ML-r2SCAN+rVV10 predicts that P42/mnm ZnF2(110) on P63/mmc MoTe2(0001) has an interface dipole of 0.4 eV.
ML-r2SCAN+U gives triclinic copper iron tungsten oxide (Cu2FeWO6) in P1, triclinic an average volume per atom of 11 Å³/atom.